Task: estimate the ML-r²SCAN+rVV10 result for a neutral missing Zn atom (v_Zn) in SnZnTl₂Te₂S₂ (P-1) (Zn-rich).
Answer: defect formation energy 2.33 eV